# Neural-network predictions (not calculations)

amorphous 68.4GeO₂-31.6B₂O₃ (mol%); ML-r²SCAN+rVV10 (remark: a learned potential made the glass); density 2.9 g cm⁻³
Hf₄Zr₃N (Pm); ML-r2SCAN meta-GGA; predicted band gap Eg 0.0 eV